Crystal & Space group & Theory & Remark & Result \\
\hline
amorphous Ga49Sb36W15 oxide & - & ML-r²SCAN with HSE06's shift & a learned potential made the glass; this method failed a lab check & predicted Tauc bandgap E$_g$ 3.77 eV \\
TaRuP (311) & F$\bar{4}$3m & ML-r2SCAN & - & surface energy σ 2.35 J m-2 \\